Estimated by a model fitted to DFT

ZrO2, +1 state of Re atom at an interstitial site, tetragonal by ML-HSE06 -> migration enthalpy 2.34 eV